Surrogate-model predictions

Calculations on Be at a Si site beside a B_C substitution in 3C-SiC (F-43m) with estimated HSE06 (remark: shallow levels aren't counted) yield a location of ε(0/-1) above the valence band edge of 0.56 eV.
Calculations on an arsenic atom occupying an oxygen site next to strontium replacing a hafnium atom in monoclinic HfO2 with ML-HSE06 (remark: shallow levels aren't counted) yield a (+3/+1) level measured from the valence band maximum of 2.25 eV.